# A fitted model's guesses for known or invented materials (not calculations)

ML-r2SCAN+rVV10 run on monoclinic K2HgTeS6 [Pm], at 300 K finished: lattice thermal conductivity without isotope scattering = 0.46 W/m-K
ML-r²SCAN run on Cs2CuCdGaS4 [Ima2] finished: average LTC at 300 K excluding isotope scattering, from r2SCAN Boltzmann transport calculations = 0.79 W/m-K
ML-r2SCAN+U run on MgMn2Mo3O12 [P2/c], at 300 K finished: lattice thermal conductivity without isotope scattering = 2.32 W/m-K
ML-r²SCAN run on tetragonal SrLa2MnS5 [I4/mcm], at 300 K finished: lattice thermal conductivity without isotope scattering = 1.06 W/m-K